# Predictions of a model fitted to DFT (not calculations)

[ML-DD-RSH-CAM] MgP₂O₄ (space group P4₂/mbc, #135), Pᵢ (remark: further charges may be stable): transition level above valence band (+1/0) = 3.55 eV
[ML-r2SCAN with HSE06 band edges] ZnBeSe₂ (space group I4̄2d, #122), N(Se) (remark: further charges may be stable): transition level above valence band (0/-1) = 0.13 eV
[ML-r2SCAN with HSE06 band edges] Zn₂ZrO₄ (space group Imma, #74), V(O), in the growth that favours it most (remark: further charges may be stable): formation energy with Fermi level in mid gap = 0.56 eV
[ML-DFT (r2SCAN)] ScPd₂Ga/AlN(0001̄) Schottky contact: interface energy = 1.42 J/m²
[ML-r2SCAN+D3] S-As-Se glass (40 at.% As and 8 at.% Se, balance S) (remark: a learned potential made the glass): predicted gap without tail states = 2.00 eV
[ML-DFT (r2SCAN)] Zn₂AsN₃ (space group P2₁3, #198): energy of formation = -0.05 eV/atom
[ML-hybrid DFT (HSE06)] GaCr2V2Se8 (space group Imm2): predicted band gap = 0.80 eV
[ML-DFT (r2SCAN)] C2RhIrO6 (space group C2/m), (11-1) surface: ionization energy = 5.69 eV
[ML-r2SCAN+rVV10 with HSE06 band edges] orthorhombic perovskite-structured NaTaO₃(120) with a RuAl(110) overlayer: electron barrier = 0.32 eV
[ML-r2SCAN+rVV10] bilayer Nb2S (remark: this method failed a lab check): work of separation = 0.554 J/m²
[ML-r2SCAN+U] CaMnHfO₄ (space group Pmc2₁, #26): bulk modulus = 147 GPa
[ML-r2SCAN+rVV10 with HSE06 band edges] scheelite-structured LiYF₄(101) with a Ni(001) overlayer: electron barrier = 4.10 eV